# ML estimates

Calculations on AgF5Se (Pnma, No. 62) with ML-r2SCAN+rVV10 shifted to the HSE06 gap yield a direct absorption at 589 nm of 0.0 per μm.

With ML-r²SCAN, we obtain for AlFe2Mn (Amm2, No. 38) a permittivity at 633 nm (ε1) of -2.5.

Calculations on Li2S5Sn2 (C2/c, No. 15) with ML-r2SCAN + spin-orbit coupling yield a conduction spin splitting coefficient α of 0.0000 eV Å.

With ML-GGA-PBEsol, we obtain for P4Pd6Y (P-6m2, No. 187) a Young's modulus of 108 GPa.